Crystal; Method; Remark; Result
As–S glass (20 at.% As and 80 at.% S); ML-r2SCAN+D3; a learned potential made the glass; estimated bandgap without tail states 2.23 eV
Sb₀.₂₇S₀.₇₃ glass; ML-HSE06; a learned potential made the glass; estimated bandgap without tail states 1.93 eV
amorphous Ti54Se46 oxynitride with 38% N; ML-r2SCAN; a learned potential made the glass; estimated electronic gap counting tail states 1.77 eV
Si₀.₀₉Sb₀.₁₅Se₀.₇₆ glass; ML-HSE06; a learned potential made the glass; estimated bandgap without tail states 1.88 eV
SiMgOxNy glass (Si:Mg = 75:25, O:N = 70:30); ML-r2SCAN; a learned potential made the glass; estimated electronic gap counting tail states 3.51 eV
amorphous Ge35Se65; ML-HSE06; a learned potential made the glass; estimated bandgap without tail states 2.14 eV
SiScLaOxNy glass (Si:Sc:La = 78:20:2, O:N = 68:32); ML-HSE06; a learned potential made the glass; estimated electronic gap counting tail states 4.34 eV
Ge₀.₀₈Si₀.₀₆Te₀.₄₂Se₀.₄₄ glass; ML-r2SCAN+D3; a learned potential made the glass; estimated bandgap without tail states 1.23 eV
Si₀.₇₅Ta₀.₂La₀.₀₅O₂.₀₇₅ glass; ML-r2SCAN; a learned potential made the glass; estimated electronic gap counting tail states 4.15 eV
amorphous Si80Mg20 oxynitride with 6% N; ML-r2SCAN; a learned potential made the glass; estimated electronic gap counting tail states 4.04 eV
amorphous Si68La32 oxynitride with 21% N; ML-r2SCAN; a learned potential made the glass; estimated electronic gap counting tail states 3.52 eV
Si₀.₈₄Sr₀.₁₆O₁.₈₄ glass; ML-HSE06; a learned potential made the glass; estimated electronic gap counting tail states 5.47 eV